Machine-learning estimates, not calculations

estimated HSE06 hybrid DFT run on polar orthorhombic HfO2 (space group Pca21), Nb_Hf-Ta_Hf pair (remark: shallow levels aren't counted) finished: E_c − ε(1-/2-) = 0.84 eV